# Surrogate-model predictions for known or invented materials (not first-principles results)

We ran ML-r2SCAN+U and PBEsol+U on AlLa3Fe4O12 (Im-3) and found that its static dielectric constant κ is 38.1.

When SrMn2O4 (P-42m) is calculated with ML-r2SCAN+U and HSE06, the static dielectric constant κ is 13.0.